In place of calculations or measurements, all entries below give a machine-learned model's estimate of what the named method would yield. Some random noise has been added.

According to ML-HSE06, the complex binding energy (sum of the two neutral formation energies minus that of the neutral pair) for the 1NN complex of interstitial Pt with As at a site normally held by P in zinc-blende GaP equals 0.59 eV.
Next is P on the F sublattice next to Sb at a site normally held by Ca in fluorite CaF2 (remark: all defects neutral), where ML-HSE06 puts the pairwise binding energy at 5.1 eV.
Note on an added Fe atom on top of the layer as a nearest neighbour of the H-on-Se substitution in monolayer WSe2: pair stabilization energy (energy saved by combining two neutral defects into a neutral complex) with ML-HSE06 is 2.2 eV.
Entry for a defect pair in Si2N2O with the Mo_i defect next to the As_O substitutional defect (remark: all defects neutral): ML-HSE06 binding energy = 4.5 eV.
The ML-HSE06 value of the binding energy (drop in energy from two distant neutral defects to one neutral pair) for an extra Ta atom between lattice sites with a single Cr interstitial as its nearest neighbour in HfO2 (Pca21) is about 1.2 eV.
What does ML-HSE06 give for the pair binding energy (energy of the isolated neutral defects minus that of the neutral pair) of the first-neighbour pair formed by the B_i defect and one Li atom in place of a host Mg atom in MgO (Fm-3m)? about 5.3 eV.
If you need the defect-pair binding energy for a complex of F substituting for O and Ba substituting for Hf at nearest-neighbour separation in polar orthorhombic HfO2 (remark: all defects neutral), ML-HSE06 gives about 5.7 eV.
This section concerns monolayer MoTe2 with an added Ag atom on top of the layer sitting right next to the Cu-on-Te substitution, whose defect binding energy (pair and separate parts all uncharged, positive means bound) in ML-HSE06 is 2.2 eV.
Result for the Hf-on-Ti substitution as a nearest neighbour of an interstitial Na atom in rutile TiO2, ML-HSE06 level, neutral binding energy (referenced to the two isolated neutral defects, positive if pairing is favoured): about 0.7 eV.
Using ML-HSE06, we find that the binding energy (separated minus paired, all defects neutral) for the first-neighbour pair formed by Ru on the Ti sublattice and one Ag atom in place of a host Sr atom in SrTiO3 is about 0.52 eV.
For a single Sb atom replacing Te paired with an extra Mo atom between lattice sites at nearest-neighbour distance in ZnTe (F-43m), the ML-HSE06 association energy (energy released on pairing, with all species neutral) is 2.3 eV.
For Sb at a site normally held by S with the S vacancy as its nearest neighbour in bulk 2H-MoS2, the pairing energy (isolated neutral defects minus neutral pair, positive if bound) at the ML-HSE06 level of theory is 1.25 eV.
Applied to a defect pair in GaP (F-43m) with Br occupying one P site next to a single Ca atom replacing Ga (remark: all defects neutral), ML-HSE06 gives the defect-pair binding energy as about 2.5 eV.
The ML-HSE06 data give the defect-pair binding energy (all species neutral, positive for attraction) for zinc-blende GaSb with one Ni atom in an interstitial position sitting right next to one N atom in an interstitial position as 1.6 eV.
